Estimates from a network trained on simulations for possibly hypothetical materials.

Calculations on Sc3TaO7 (space group Pca2_1) with ML-r²SCAN yield a hole effective mass mp* of 2.78 m0. With ML-r²SCAN+U, we obtain for Mg3Pd5Ti3O19 (space group P-1) a hole effective mass mp* of 4.6 m0. With ML-r²SCAN, we obtain for Li2ZrIn3Se7 (space group P1) a hole effective mass mp* of 3.4 m0. Calculations on TlCO3 (space group R-3) with ML-r²SCAN yield a hole effective mass mp* of 2.35 m0. Calculations on Sr2Ag2TeSeF2 (space group P4mm) with ML-r²SCAN yield a hole effective mass mp* of 0.75 m0. Calculations on CsY13As4N22 (space group P2/c) with ML-r²SCAN yield a hole effective mass mp* of 2.31 m0. Calculations on MgNi(TeO3)2 (space group C2/c) with ML-r²SCAN+U yield a hole effective mass mp* of 3.5 m0. Calculations on Mg14Ga2Mo7W8N32 (space group Pmc2_1) with ML-r²SCAN yield a hole effective mass mp* of 0.88 m0. With ML-r²SCAN, we obtain for CrTiSbO6 (space group R32) a hole effective mass mp* of 7.2 m0. With ML-r²SCAN, we obtain for Ba2SrCa3MgHg2F18 (space group C2/c) a hole effective mass mp* of 12.4 m0. Calculations on BaCe2MnS5 (space group I4/mcm) with ML-HSE06 with spin-orbit coupling where it matters, averaged at 300 K, over all directions yield an average effective mass of holes with the HSE06 hybrid functional of 25.2 m0. With ML-r²SCAN+U, we obtain for CaMnMo2O8 (space group R-3) a hole effective mass mp* of 10.7 m0.